# Output of a DFT surrogate for materials that may not exist (not first-principles results)

At the ML-DFT-HSE06 level, HgBeS2 (space group Pna21) shows a below-gap reflectance of 0.182. At the ML-DFT-HSE06 level, Na2SrGeS4 (space group I-42m) shows a below-gap reflectance of 0.117. According to ML-r2SCAN and r2SCAN+rVV10, AgNiGaSe3 (space group Cm) has a below-gap reflectance of 0.284. According to ML-r2SCAN+U and HSE06, Cs2MnSiO4 (space group Cmc21) has a below-gap reflectance of 0.0623. According to ML-DFT-HSE06, NbAlGaSnO6 (space group Pmmn) has a below-gap reflectance of 0.142. At the ML-DFT-HSE06 level, CrCu4SO10 (space group Fmm2) shows a below-gap reflectance of 0.126. According to ML-DFT-HSE06, La3Al3C2O5 (space group P63/mmc) has a below-gap reflectance of 0.175. At the ML-DFT-HSE06 level, LiOsF6 (space group R-3) shows a below-gap reflectance of 0.0439. According to ML-DFT-HSE06, Mg4VO5 (space group P63/mmc) has a below-gap reflectance of 0.089. At the ML-DFT-HSE06 level, Zn2Ge2RhNO4 (space group P21/c) shows a below-gap reflectance of 0.154. At the ML-DFT-r2SCAN level, ZnGaPO (space group R3m) shows a below-gap reflectance of 0.194. At the ML-DFT-HSE06 level, Ba5Co6Cu4As10O40 (space group P-1) shows a below-gap reflectance of 0.085. At the ML-r2SCAN and HSE06 level, BaAg2MgF8 (space group P-1) shows a below-gap reflectance of 0.0538. At the ML-DFT-r2SCAN level, Tb2(CN2)3 (space group C2/m) shows a below-gap reflectance of 0.121. According to ML-r2SCAN+U and HSE06, Zn3Cr9O16 (space group P-4m2) has a below-gap reflectance of 0.130. According to ML-r2SCAN+U and HSE06, Rb2GeVF6 (space group Fm-3m) has a below-gap reflectance of 0.0537. At the ML-r2SCAN+U and HSE06 level, CuSi9TeC2O21 (space group C2/m) shows a below-gap reflectance of 0.0524. At the ML-DFT-HSE06 level, EuHoCuS3 (space group Cmcm) shows a below-gap reflectance of 0.183. At the ML-r2SCAN and r2SCAN+rVV10 level, MoOF4 (space group P21/c) shows a below-gap reflectance of 0.0507. At the ML-DFT-HSE06 level, Li2AgSb (space group C2/c) shows a below-gap reflectance of 0.317. At the ML-DFT-HSE06 level, ordered Mg0.5Cd0.25Zn0.25S (space group I-42m) shows a below-gap reflectance of 0.125. At the ML-DFT-HSE06 level, BaZr9Be6O25 (space group Cc) shows a below-gap reflectance of 0.109. At the ML-DFT-HSE06 level, Li6Gd2UN6 (space group P1) shows a below-gap reflectance of 0.178. According to ML-DFT-HSE06, SrSnSeO (space group Pmm2) has a below-gap reflectance of 0.220.